Values estimated by a neural network for materials that may not exist.

Cu4S4Sr (I4/m), neutral Cu vacancy (V_Cu), Cu-rich regime | ML-DFT (r2SCAN) | E_form: 0.83 eV
K2Pb2O3 (I213), neutral O vacancy, O-rich | ML-r2SCAN+rVV10 | E_form: 3.72 eV
S4V (C2/c), neutral vanadium vacancy (Vac_V), V-rich regime | ML-r2SCAN+rVV10 | E_form: 4.51 eV
AlFe7 (Im-3m), neutral Fe vacancy (V_Fe), Fe-rich regime | ML-DFT (r2SCAN) | E_form: 1.72 eV
argyrodite-type Ag7S6Ta (Pc), neutral S vacancy (V_S), S-rich regime | ML-DFT (r2SCAN) | E_form: 1.65 eV
LaSc3N4 (P2/c), neutral N vacancy, N-rich | ML-DFT (r2SCAN) | E_form: 2.19 eV
Ag3In2Sr2 (Cmcm), neutral Sr vacancy (V_Sr), Sr-rich regime | ML-DFT (r2SCAN) | E_form: 2.20 eV
GaS6Y3 (P-1), neutral S vacancy (V_S), S-rich regime | ML-DFT (r2SCAN) | E_form: 3.18 eV